Pt4AsS3 (P-42m, no. 111)
functional: ML-r²SCAN
bulk modulus: 135 GPa

Rb4PtC2F2 (C2/m, no. 12)
functional: ML-r2SCAN+rVV10
bulk modulus: 30 GPa

RaHf4Pb3O12 (P-42m, no. 111)
functional: ML-r2SCAN+rVV10
bulk modulus: 148 GPa

Ti15WSi16 (Cm)
functional: ML-r²SCAN
bulk modulus: 161 GPa

LuNi2Cu2Al (Cmmm, no. 65)
functional: ML-r²SCAN
bulk modulus: 142 GPa

Zr2Te3As (P-3m1, no. 164)
functional: ML-r2SCAN+rVV10
bulk modulus: 33 GPa

cubic tripotassium hexafluoroaluminate
functional: ML-r2SCAN+rVV10
bulk modulus: 46 GPa

Mo2TeSe2S (P3m1, no. 156)
functional: ML-r2SCAN+rVV10
bulk modulus: 50 GPa

BaCu2O4 (Pnma)
functional: ML-r2SCAN+rVV10
bulk modulus: 64 GPa

Zr2HfO6 (P-31m, no. 162)
functional: ML-r²SCAN
bulk modulus: 216 GPa

MnNb6Ga3Pt2W12 (P4/mmm, no. 123)
functional: ML-r²SCAN
bulk modulus: 245 GPa

Na4TaO5 (I4/m)
functional: ML-PBEsol
bulk modulus: 65 GPa

CaSr2Ti2O7 (I4/mmm, no. 139)
functional: ML-r²SCAN
bulk modulus: 158 GPa

BaAl2Ge2O8 (P4222)
functional: ML-PBEsol
bulk modulus: 71 GPa

Nb6Si3B8Au2 (P63/mmc, no. 194)
functional: ML-r²SCAN
bulk modulus: 222 GPa

NaCa4B3N6 (R-3m, no. 166)
functional: ML-r²SCAN
bulk modulus: 87 GPa

Sr2Sm2Pb4O11 (P2/m, no. 10)
functional: ML-r²SCAN
bulk modulus: 100 GPa

Cd2SnAs2Se (I-4m2, no. 119)
functional: ML-r²SCAN
bulk modulus: 53 GPa

Zr28Ti3V2Te35As10 (P-1, no. 2)
functional: ML-r²SCAN
bulk modulus: 59 GPa

LS2 (Aem2, no. 39)
functional: ML-r²SCAN
bulk modulus: 70 GPa

Y3Al4Si2 (P-62m, no. 189)
functional: ML-r²SCAN
bulk modulus: 87 GPa

Mn3Co2As5 (P63/mmc, no. 194)
functional: ML-r²SCAN
bulk modulus: 97 GPa

Mn3Sn2V(PO4)6 (R3)
functional: ML-r2SCAN+U
bulk modulus: 114 GPa

InRhVO6 (P42nm, no. 102)
functional: ML-r²SCAN
bulk modulus: 218 GPa

ScNi3 (I4/mmm)
functional: ML-r²SCAN
bulk modulus: 159 GPa

Rh3B (P6322, no. 182)
functional: ML-r²SCAN
bulk modulus: 256 GPa

Y8Al3Cu12Ge9 (P42/mmc, no. 131)
functional: ML-r²SCAN
bulk modulus: 104 GPa

Ba5Li3AlHg5Bi4 (P4/mmm)
functional: ML-r²SCAN
bulk modulus: 32 GPa

Ag2ZnSiTe2Se2 (P1)
functional: ML-r2SCAN+rVV10
bulk modulus: 51 GPa

Zr2NbVZn (P2/m, no. 10)
functional: ML-r²SCAN
bulk modulus: 110 GPa

Ba5PdSb3 (P63/mcm)
functional: ML-r²SCAN
bulk modulus: 31 GPa

Y3Zr3Fe6As5 (Pmn21)
functional: ML-r²SCAN
bulk modulus: 116 GPa